A fitted model's guesses:

We ran ML-r²SCAN+rVV10 on Pnnm PtO2(100) on F-43m NbRuSb(110), fit 3 (remark: this method failed a lab check) and found that its work of separation (WoS) is 3.9 J/m^2.

When IrO2(101) [P4_2/mnm] on a Nd2O2S(0001) [P-3m1] substrate is calculated with ML-r²SCAN+rVV10 (remark: this method failed a lab check), the work of separation (WoS) is 1.8 J/m^2.

When Si3N4(10-10) [P31c] on a Hf3Si2(100) [P4/mbm] substrate is calculated with ML-r²SCAN+rVV10 (remark: this method failed a lab check), the work of separation (WoS) is 3.6 J/m^2.

We ran ML-r²SCAN+rVV10 on LaZn(100) [Pm-3m] on a Pd3P2S8(0001) [P-3m1] substrate (remark: this method failed a lab check) and found that its work of separation (WoS) is 2.5 J/m^2.